Estimates for ideal, clean interfaces

Q: What does ML-predicted r2SCAN+rVV10 give for I4/mmm ZrAl3(001) on P-4m2 CdZnTe2(001) [zincblende (100)] (remark: this method failed a lab check: work of separation)?
A: The ideal work of separation is 0.94 J/m^2.

Q: What does ML-predicted r2SCAN+rVV10 give for the hexagonal La (0001)/tetragonal ZnSnAs2 (110) interface (remark: this method failed a lab check: work of separation)?
A: The ideal work of separation is 2.24 J/m^2.

Q: What does ML-predicted r2SCAN+rVV10 give for the orthorhombic YSi (111)/rhombohedral NaInS2 (10-14) interface (remark: this method failed a lab check: work of separation)?
A: The ideal work of separation is 0.86 J/m^2.

Q: What does ML-predicted r2SCAN+rVV10 give for the fcc Al (111)/orthorhombic Sr3GeO (010) interface (remark: this method failed a lab check: work of separation)?
A: The ideal work of separation is 1.2 J/m^2.

Q: What does ML-predicted r2SCAN+rVV10 give for the fcc Rh (110)/TiSi2 (010) (Cmcm) interface?
A: The ideal work of separation is 5.24 J/m^2.

Task: estimate the ML-predicted r2SCAN+rVV10 result for Pm-3m BaSnO3(100) on R-3m KErS2(10-14).
Answer: ideal work of separation 1.68 J/m^2

Q: What does ML-predicted r2SCAN+rVV10 give for the WC-type ZrTe (10-10)/PbFCl-type NdOCl (001) interface (remark: this method failed a lab check: work of separation)?
A: The ideal work of separation is 0.23 J/m^2.

Task: estimate the ML-predicted r2SCAN+rVV10 result for Pnnm NiSb2(010) on I-42m Zr3GeO8(101) (remark: this method failed a lab check: work of separation).
Answer: ideal work of separation 0.72 J/m^2